Machine-learning estimates for known or invented materials (not first-principles results):

When Y5Sn3 on CdTe(001) is calculated with ML-r2SCAN meta-GGA, the interface energy is -0.78 J/m².
When ScRh on InAlAs2(110) is calculated with ML-r2SCAN meta-GGA, the interface energy is 0.45 J/m².
We ran ML-r2SCAN meta-GGA on a VPt2 contact on AlGaN2(0001) and found that its interface energy is 1.71 J/m².
We ran ML-r2SCAN meta-GGA on a LaCu2 contact on AlGaN2(000-1) and found that its interface energy is 0.42 J/m².
We ran ML-r2SCAN meta-GGA on a RuSb contact on InGaAs2(110) and found that its interface energy is 0.62 J/m².
When a TaS2 contact on AlGaSb2(001) is calculated with ML-r2SCAN meta-GGA, the interface energy is 0.01 J/m².
When a V3Rh contact on 6H-SiC(000-1) is calculated with ML-r2SCAN meta-GGA, the interface energy is 1.76 J/m².
When a ZrRu2 contact on CdSe(000-1) is calculated with ML-r2SCAN meta-GGA, the interface energy is 0.10 J/m².
We ran ML-r2SCAN meta-GGA on a Sn contact on 4H-SiC(0001) and found that its interface energy is 1.61 J/m².
When V3B2 on SiGe(001) is calculated with ML-r2SCAN meta-GGA, the interface energy is 1.44 J/m².
We ran ML-r2SCAN meta-GGA on a Nb5Si3 contact on BP(001) and found that its interface energy is 1.68 J/m².
We ran ML-r2SCAN meta-GGA on a Re contact on Ge(111) and found that its interface energy is 1.38 J/m².
When an Y contact on Ga2AsP(110) is calculated with ML-r2SCAN meta-GGA, the interface energy is -3.38 J/m².
When a RhGe contact on GaN(000-1) is calculated with ML-r2SCAN meta-GGA, the interface energy is 1.72 J/m².
We ran ML-r2SCAN meta-GGA on RhIn on β-Ga2O3(001) and found that its interface energy is 1.37 J/m².
We ran ML-r2SCAN meta-GGA on a Nb contact on β-Ga2O3(001) and found that its interface energy is -1.23 J/m².
We ran ML-r2SCAN meta-GGA on HfGe2 on Si(001), with segregated S and found that its interface energy is 0.50 J/m².
When a MoAl5 contact on InGaP2(110) is calculated with ML-r2SCAN meta-GGA, the interface energy is 0.97 J/m².
When a Sn4As3 contact on 3C-SiC(110) is calculated with ML-r2SCAN meta-GGA, the interface energy is 2.01 J/m².
We ran ML-r2SCAN meta-GGA on Ca5Si3 on ZnS(001) and found that its interface energy is -1.58 J/m².
We ran ML-r2SCAN meta-GGA on a MoN contact on AlGaAs2(110) and found that its interface energy is -2.41 J/m².
We ran ML-r2SCAN meta-GGA on a Sc2Pt contact on Si(110) and found that its interface energy is 0.13 J/m².
We ran ML-r2SCAN meta-GGA on HfH2 on 3C-SiC(110) and found that its interface energy is 2.19 J/m².
We ran ML-r2SCAN meta-GGA on a ScNiSi contact on GaP(100) and found that its interface energy is 0.24 J/m².